| Formula | Symmetry | Method | Plasma frequency [eV] |
|---|---|---|---|
| Sr3MgNi16Pt2 | Cm | ML-r²SCAN | 2.85 |